Compound  Space group  Method  Result
SnSb₂  Pa-3  ML-r2SCAN+rVV10, quasi-harmonic to first order  mean linear thermal expansion coefficient at 300 K from r2SCAN 12 ppm/°C
cadmium gallate  R-3  ML-r2SCAN, quasi-harmonic to first order  mean linear thermal expansion coefficient at 300 K from r2SCAN 1 ppm/°C
Al₂Ru₂LaB  P4/mmm  ML-r²SCAN  mean linear CTE at 300 K 7 ppm/°C
V₅Ba₂O₉  P4/mmm  ML-r²SCAN  mean linear CTE at 300 K 9 ppm/°C
Al₃Be₂Cu₅Y₂  C2/m  ML-r2SCAN, quasi-harmonic to first order  mean linear thermal expansion coefficient at 300 K from r2SCAN 12 ppm/°C
ScGaS3  P61  ML-r2SCAN+rVV10, quasi-harmonic to first order  mean linear thermal expansion coefficient at 300 K from r2SCAN 8 ppm/°C
Pt₇In₂  R-3m  ML-r2SCAN, quasi-harmonic to first order  mean linear thermal expansion coefficient at 300 K from r2SCAN 11 ppm/°C
RuAg₃LiSeS₈  Pn-3  ML-r2SCAN, quasi-harmonic to first order  mean linear thermal expansion coefficient at 300 K from r2SCAN 15 ppm/°C
Sn₂Au₃Pd₃  P-6m2  ML-r2SCAN, quasi-harmonic to first order  mean linear thermal expansion coefficient at 300 K from r2SCAN 18 ppm/°C
ordered Cs₀.₅Na₂.₅Sb  Immm  ML-r2SCAN+rVV10  mean linear CTE at 300 K 34 ppm/°C
BiBa₂  I4/mmm  ML-r2SCAN+rVV10  mean linear CTE at 300 K 19 ppm/°C
U₃Na₁₂K₄AtO₂₀  I4  ML-r2SCAN, quasi-harmonic to first order  mean linear thermal expansion coefficient at 300 K from r2SCAN 22 ppm/°C